All results below come from a machine-learned surrogate that estimates what the named method would give; none is a calculation or measurement. Some random noise has been added.

Using ML-predicted HSE06, we find that the pair binding energy (energy of the isolated neutral defects minus that of the neutral pair) for Cu on the Ge sublattice next to interstitial vanadium in SiGe (F-43m) is 2.2 eV.
Within ML-predicted HSE06, the cumulative binding energy for a monovacancy with one Sn and two Te substituted in its first shell in Si (Fd-3m) (remark: all defects neutral) comes to 6.7 eV.
ML-predicted HSE06 capture energy (drop in energy on adding one neutral interstitial to the neutral cluster) for Cr at an interstitial site added to a vacancy whose nearest neighbours include one C in silicon: about 4.0 eV.
Our ML-predicted HSE06 estimate of the pair binding strength (energy by which the neutral pair lies below its separate neutral constituents) for an interstitial Hf atom and a single C atom replacing Ge in adjacent positions in the SiGe (F-43m) lattice is about 0.65 eV.
Using ML-predicted HSE06, we find that the pair binding energy for interstitial Na immediately neighbouring the Al_i defect in Ge (remark: all defects neutral) is 0.7 eV.
In the ML-predicted HSE06 description of interstitial Zr attached to the vacancy-centred Zn3V cluster in Ge (Fd-3m) (remark: all defects neutral), the interstitial-to-cluster binding energy is 2.20 eV.
With exchange and correlation described by ML-predicted HSE06, the neutral-pair binding energy for a single Be atom replacing Ge in the first coordination shell of the Mo-on-Ge substitution in germanium is about 0.2 eV.
ML-predicted HSE06 puts the complex binding energy (sum of the two neutral formation energies minus that of the neutral pair) for a substitutional La atom paired with Cd on the Ge sublattice at nearest-neighbour distance in Ge at 1.4 eV.
ML-predicted HSE06 pairwise binding energy for the 1NN complex of Sc on the Si sublattice with a single Pd interstitial in SiGe (F-43m) (remark: all defects neutral): 1.91 eV.
ML-predicted HSE06 pairing energy (isolated neutral defects minus neutral pair, positive if bound) for substitutional Y on the Si site in the first coordination shell of C substituting for Si in SiGe, ordered as zinc blende (the real alloy is random): 0.7 eV.
Checked the ML-predicted HSE06 interstitial trapping energy (energy before capture minus energy after, neutral charge states throughout) for a vacancy decorated with three Te on adjacent substitutional sites in silicon with a single vanadium interstitial attached and got about 1.4 eV.
For the nearest-neighbour pair of Bi on a host lattice site and Mo at a site normally held by Si in silicon (remark: all defects neutral), the pairwise binding energy expected from ML-predicted HSE06 is 1.53 eV.
